Compound, Space group, System, Theory, Remark, Result
ZnS0.5Te0.5/In0.25Al0.75As0.3125P0.6875 on In0.375Ga0.625P(001), -, -, ML-HSE06 + spin-orbit coupling, this method failed a lab check, CBO (In0.25Al0.75As0.3125P0.6875 − ZnS0.5Te0.5) -0.36 eV
cubic TaN(100) on GeO2(001) [I-42d], -, -, ML-r2SCAN+rVV10 with HSE06 band edges, this method failed a lab check, electron injection barrier 1.34 eV
Ca3 Cs1 Cu2 Ga1 Sr3, Cm, -, ML-DFT-r2SCAN, -, ħω_p 1.97 eV
Co1 Ni2 S6, Pbca, -, ML-vdW-DF-cx, -, heat of formation -0.42 eV atom⁻¹
CoGa3/BeTe(110), -, -, ML-r2SCAN with HSE06 band edges, this method failed a lab check, electron injection barrier 1.72 eV
AlAsO4(01-12) with a PtO2(100) overlayer, -, -, ML-r2SCAN+rVV10 with HSE06 band edges, -, VBO (PtO2 − AlAsO4) 1.91 eV
Ca1 F2, P4_2/mnm, (111) surface plane, ML-r2SCAN+U, -, surface energy 0.59 J/m²
Ca2 Cl2 Te1, P-3m1, (0001) surface plane, ML-DFT-r2SCAN, -, surface energy 0.15 J/m²
Cu(001) coating on tetragonal zirconia-structured ZrO2(001), -, -, ML-r2SCAN+rVV10, this method failed a lab check, reversible work per unit area to separate the interface into two free surfaces 1.04 J/m²
Cl1 F3 K1 Sb1, Pbca, -, ML-DFT-r2SCAN, -, predicted energy gap 4.95 eV
"amorphous silicon-nitrogen (58 at.% Si and 42 at.% N, mass density 2.362 g cm⁻³)", -, -, ML-r2SCAN+rVV10, a learned potential made the glass, elastic modulus 147 GPa
Hg1 Na1 Pd3 Sn4, P6/mmm, -, ML-DFT-r2SCAN, -, shear elastic modulus 20.6 GPa
Cl1 Cu3 O8 Pb4, P4/mmm, -, ML-DFT-HSE06, -, predicted energy gap 1.66 eV
P-3m1 Rb2PtC2(10-10) on Fm-3m MgO(100), -, -, ML-r2SCAN+rVV10, this method failed a lab check, work per unit area to separate the interface into two free surfaces 0.23 J/m²
Na(110) coating on corundum-structured Ga2O3(01−12), -, -, ML-r2SCAN+rVV10 with HSE06 band edges, -, electron injection barrier 0.48 eV
Ba3 Cl2 In2 O5, I4/mmm, (001) surface plane, ML-DFT-r2SCAN, -, ionization potential (IP) 5.67 eV